compound & space group & system & functional & remark & result \\
\hline
BaPdSi$_{5}$Ge$_{2}$ & P4/mmm & - & ML-DFT (r2SCAN) & - & bulk modulus B$_{0}$ 82 GPa \\
orthorhombic Ag$_{2}$GeS$_{3}$(100) on trigonal CaCd$_{2}$Sb$_{2}$(0001) & - & - & ML-r2SCAN+rVV10 with HSE06 band edges & - & barrier height for holes going from Ag$_{2}$GeS$_{3}$ to CaCd$_{2}$Sb$_{2}$ -1.52 eV \\
RbCu$_{2}$HfTe$_{4}$ & Ama2 & neutral V$_{Cu}$, copper chemical potential at its upper limit & ML-DFT (r2SCAN) & - & E$_{form}$ 0.88 eV \\
2L-ThLaSe$_{6}$ & - & - & ML-r2SCAN+rVV10 & this method failed a lab check & work of adhesion (W$_{ad}$) 0.348 J/m^2 \\
β-AlIn$_{0.25}$Ga$_{0.75}$O$_{3}$/β-Al$_{0.5}$In$_{0.25}$Ga$_{1.25}$O$_{3}$ heterostructure on a (010) β-Al$_{0.25}$Ga$_{1.75}$O$_{3}$ substrate & - & - & an ML model of a dielectric-dependent hybrid+SOC & this method failed a lab check & barrier height for electrons going from β-AlIn$_{0.25}$Ga$_{0.75}$O$_{3}$ to β-Al$_{0.5}$In$_{0.25}$Ga$_{1.25}$O$_{3}$ -0.40 eV \\
silicon boron oxynitride glass (B/(Si+B) = 0.44, N/(N+O) = 0.65) & - & - & ML-r2SCAN+rVV10 & a learned potential made the glass & energy of formation from the elements -1.54 eV atom⁻¹ \\
Ba$_{3}$Se$_{2}$S & C2/c & (11-1) face & ML-r2SCAN+rVV10 & - & E$_{vac}$ − E$_{VBM}$ 4.50 eV \\
Ba$_{3}$Lu$_{2}$O$_{6}$ & I4/mmm & H$_{i}$ & an ML model of the study of a defect (r2SCAN, against HSE06's band edges) & further charges may be stable & defect formation enthalpy at mid-gap E$_{F}$ under the growth conditions most favourable to the defect 0.48 eV \\
Ir(111) on WO3(001) (monoclinic tungsten trioxide structure) & - & - & ML-r2SCAN+rVV10 with HSE06 band edges & - & φ$_{Bn}$ 0.31 eV \\
Cs$_{5}$BiMo$_{4}$O$_{16}$ & C2/c & - & ML-DFT (r2SCAN) & - & m$_{h}$* 14.6 m₀ \\
film of hexagonal ScB$_{2}$(10-11) on hexagonal CaIn$_{2}$P$_{2}$(10-10) & - & - & ML-r2SCAN+rVV10 & this method failed a lab check & ideal work of separation (W$_{sep}$) 1.19 J/m^2 \\
RbAsF$_{6}$ & R-3 & - & ML-hybrid DFT (HSE06) & - & optical dielectric constant 1.92 \\
KTa$_{0.75}$Nb$_{0.25}$O$_{3}$/K$_{0.5}$Ag$_{0.5}$NbO$_{3}$ heterostructure on a (001) Ba$_{0.5}$Sr$_{0.5}$TiO$_{3}$ substrate & - & - & an ML model of a dielectric-dependent hybrid+SOC & this method failed a lab check & barrier height for electrons going from KTa$_{0.75}$Nb$_{0.25}$O$_{3}$ to K$_{0.5}$Ag$_{0.5}$NbO$_{3}$ -0.34 eV \\
IrGeB & Fdd2 & (010) surface & ML-RPBE & - & CO adsorption energy using the revised PBE functional of Hammer, Hansen and Nørskov -1.23 eV \\
K$_{2}$Ba$_{4}$Sn$_{7}$Sb$_{2}$O$_{24}$ & C2/m & - & ML-r2SCAN, quasi-harmonic to first order & - & r²SCAN orientation-averaged coefficient of linear thermal expansion at 300 K 7.1 ×10⁻⁶ K⁻¹ \\
SrSnO3/Sr0.5Pb0.5SnO3 on BaSnO3(001) & - & - & an ML model of a dielectric-dependent hybrid+SOC & this method failed a lab check & barrier height for holes going from SrSnO$_{3}$ to Sr$_{0.5}$Pb$_{0.5}$SnO$_{3}$ -0.93 eV \\